Pd2RhWAu4 in P321 by ML-r²SCAN → plasma frequency 4.17 eV
orthorhombic SrCaGe (001)/zircon-type HfSiO4 (110) by ML-r2SCAN+rVV10 with HSE06 band edges → valence offset (film less substrate) 5.52 eV
Hf8B10Bi3 in P-6m2, neutral v_B center, B-rich conditions by ML-r²SCAN → formation energy 2.18 eV
MgTiNi2Bi2 in I-42d, neutral v_Ti center, Ti-rich conditions by ML-r²SCAN → formation energy 2.22 eV
I-4 ZnIn2Te4(100) on I4/mmm Ca4P2O(110), fit 2 by ML-r2SCAN+rVV10 with HSE06 band edges → valence offset (film less substrate) -0.59 eV
amorphous Hf68Al19Mo13 oxide by ML-r2SCAN with HSE06's shift (remark: a learned potential made the glass; this method failed a lab check) → estimated Tauc gap 4.00 eV
SmZnPO in P4/nmm by ML-r²SCAN → shear modulus 46.5 GPa
Ti3Sn2Pd4Pt3 in Im-3m by ML-r²SCAN → formation energy -0.63 eV per atom
KVAs2S7 in C2 by ML-HSE → electronic permittivity 5.10
Ti5VIr2 in P21/m by ML-r²SCAN → shear modulus 67 GPa
CaSn(CO3)2 in Pbca by ML-GW (G0W0@r2SCAN) → estimated band gap 6.47 eV
LaY12Sc2Cu3Ru4 in P4/mmm by ML-r²SCAN → formation energy -0.22 eV per atom
K0.5Ag0.5Nb0.5Sb0.5O3/Ba0.5Ca0.5Sn0.75Ti0.25O3 heterojunction, pseudomorphic on KNbO3(001) by an ML model of a dielectric-dependent hybrid with spin–orbit coupling (remark: this method failed a lab check) → hole barrier from the first layer into the second 0.41 eV
Fm-3m KF(100) on R-3m RbSmO2(0001) by ML-r2SCAN+rVV10 with HSE06 band edges (remark: 4f levels left out) → valence offset (film less substrate) -5.36 eV
glassy As6Se66Sn28 by ML-r2SCAN+rVV10 (remark: a learned potential made the glass) → density 4.96 g/cm³
RhPt6Al in P-31m by ML-r²SCAN → formation energy -0.32 eV per atom